Formula & Space group & Case & Theory & Work function [eV] \\
\hline
Ca2Pt2Sb(001) & Immm & - & ML-r2SCAN & 1.91 \\
Fe5Au7(10-10) & P-62m & - & ML-r2SCAN & 4.80 \\
InPd2S4(010) & Pmm2 & - & ML-r2SCAN & 5.56 \\
VCu2Zn(001) & P4/nmm & - & ML-r2SCAN & 4.23 \\
PdIrAl2 & P4/mmm & (110) surface & ML-r2SCAN & 4.94 \\
Cr3Ni4MoP4 & P4/nmm & (103) surface & ML-r2SCAN & 4.52 \\
CuSc4N3(310) & I-43d & - & ML-r2SCAN & 2.76 \\
Co9Si15Ru3Rh5 & P4/mmm & (213) surface & ML-r2SCAN & 4.91 \\
Tm3NiN(210) & Pm-3m & - & ML-r2SCAN & 3.01 \\
Y6Se2S3(20-1) & C2/m & - & ML-r2SCAN+rVV10 & 3.17 \\
Sc3Fe3Ge2B(11-21) & P-62m & - & ML-r2SCAN & 3.94 \\
Ca3Y2Pt4(001) & P2_1/c & - & ML-r2SCAN & 2.99 \\